{"compound": "Fr3VSe4", "space_group": "#217", "method": "ML-r²SCAN, averaged at 300 K, over all directions", "mean hole mass [mₑ]": 2.4}
{"compound": "PoS2", "space_group": "#61", "method": "ML-HSE06 + spin-orbit coupling", "hole mass [m_e]": 0.7}
{"compound": "KLa2PO6", "space_group": "#176", "method": "ML-r²SCAN+rVV10", "hole mass [m_e]": 3}
{"compound": "MgThGe3O9", "space_group": "#148", "method": "ML-r²SCAN", "hole mass [m_e]": 4}
{"compound": "BaSi2O4", "space_group": "#62", "method": "ML-r²SCAN+rVV10", "hole mass [m_e]": 2.6}
{"compound": "C24H24N6O8S2Zn", "space_group": "P-1", "method": "ML-r²SCAN+rVV10", "hole mass [m_e]": 10}
{"compound": "copper niobium sulfide (Cu3NbS4)", "space_group": "#215", "method": "ML-r²SCAN", "hole mass [m_e]": 1.0}
{"compound": "AgMnCrF6", "space_group": "#15", "method": "ML-r²SCAN+U", "hole mass [m_e]": 7}